Surrogate-model predictions

Ti(0001) on Si-ended RuSi(111) (caesium chloride structure) was studied in surrogate r2SCAN+rVV10 (remark: this method has passed no lab check, and failed one on pairs that react), where its W_sep equals 4.32 J/m2.